Estimated by a model fitted to DFT

1. film of cubic LaPd₃ (110) on orthorhombic Y₄C₅ (010): ML-estimated r²SCAN+rVV10 interfacial work of separation 2.87 J/m²
2. film of monoclinic TaSe₃ (001) on orthorhombic perovskite YScO₃ (110): ML-estimated r²SCAN+rVV10 (remark: this method failed a lab check: work of separation) interfacial work of separation 0.54 J/m²
3. film of hexagonal TaB₂ (0001) on β-Co (111): ML-estimated r²SCAN+rVV10 interfacial work of separation 5.6 J/m²
4. film of tetragonal CuAu (110) on D8m W₅Si₃ (100): ML-estimated r²SCAN+rVV10 interfacial work of separation 2.68 J/m²
5. film of MgCu2-type HfMo₂ (100) on rhombohedral CdCN₂ (011̄2): ML-estimated r²SCAN+rVV10 (remark: this method failed a lab check: work of separation) interfacial work of separation 2.37 J/m²
6. Cmcm NbB(111) on P63/mmc Dy(10-10): ML-estimated r²SCAN+rVV10 interfacial work of separation 3.36 J/m²
7. film of cubic BaZrO₃ (100) on cubic BaO (100): ML-estimated r²SCAN+rVV10 interfacial work of separation 1.43 J/m²
8. film of hexagonal Co (0001) on tetragonal MnIr (112): ML-estimated r²SCAN+rVV10 interfacial work of separation 4.27 J/m²
9. Sb (0001)/IrSi (011): ML-estimated r²SCAN+rVV10 (remark: this method has passed no lab check, and failed one on pairs that react) interfacial work of separation 0.97 J/m²
10. film of tetragonal ZrAl₃ (001) on hexagonal MnSb (101̄0): ML-estimated r²SCAN+rVV10 interfacial work of separation 1.83 J/m²
11. film of orthorhombic Cu₃Sn (001) on B1 TbTe (100): ML-estimated r²SCAN+rVV10 interfacial work of separation 1.1 J/m²
12. Pm-3m SrMg(100) on Fm-3m ScS(100): ML-estimated r²SCAN+rVV10 interfacial work of separation 0.86 J/m²